# Surrogate-model predictions for known or invented materials (not simulated directly)

V5N4 (space group R-3), neutral N vacancy, N-rich | ML-r2SCAN meta-GGA | defect formation energy: 2.18 eV